{"compound": "CaTlAlS4", "space_group": "P2/m", "method": "ML-r2SCAN+rVV10", "formation enthalpy [eV per atom]": -1.20}
{"compound": "Al14VSiNi14Ag10", "space_group": "P4/mmm", "method": "ML-DFT (r2SCAN)", "formation enthalpy [eV per atom]": -0.37}